Machine-learned estimates follow: all values approximate what the named method would give, and none is a calculation or measurement. Some random noise has been added.

Entry for substitutional Zn on the Si site placed at the Mo-on-Si(110) interface (remark: an idealized interface): estimated r2SCAN interface segregation energy (lowest-energy interface site minus semiconductor bulk site) = -1.7 eV.
For the Se3AsV cluster in silicon (remark: all defects neutral), the overall binding energy at the estimated HSE06 level of theory is 10.0 eV.
The estimated HSE06 value of the pair binding energy (energy of the isolated neutral defects minus that of the neutral pair) for Ti substituting for Ga and a single Ag interstitial in adjacent positions in the zinc-blende GaAs lattice is 1.0 eV.
Going by estimated HSE06, the binding energy (energy released when two neutral defects form a neutral pair) for bulk hexagonal BN containing a single B vacancy and Ru substituting for B as nearest neighbours should be about 3.4 eV.
With estimated HSE06, the complex binding energy (sum of the two neutral formation energies minus that of the neutral pair) for Mo on a host lattice site directly beside one Ru atom in place of a host Si atom in silicon is 1.3 eV.
For Ga occupying one Si site at the interface of Ti5Ge3 on SiGe(110) (remark: an idealized interface), estimated r2SCAN gives the segregation energy (final minus initial energy as the dopant leaves the semiconductor interior for the best interface site) as -0.14 eV.
